| Crystal | Space group | Method | Imaginary part of the dielectric constant due to interband transitions at 5 eV |
|---|---|---|---|
| Y4Ru3Ag | P4/mmm | ML-r²SCAN | 8.30 |